Machine-learning estimates, not calculations

{"compound": "ZrW₂(111)/Cu(100) interface", "method": "ML-r2SCAN+rVV10", "work of separation [J/m²]": 4.2}
{"compound": "FeCo(110)/RhSi(110) interface", "method": "ML-r2SCAN+rVV10", "work of separation [J/m²]": 3.76}
{"compound": "Fm-3m LaBi(100) on P-3m1 SrMg2Bi2(10-11)", "method": "ML-r2SCAN+rVV10", "remark": "this method failed a lab check: work of separation", "work of separation [J/m²]": 0.85}
{"compound": "YGe(010)/ThRh₃(100) interface", "method": "ML-r2SCAN+rVV10", "work of separation [J/m²]": 5.39}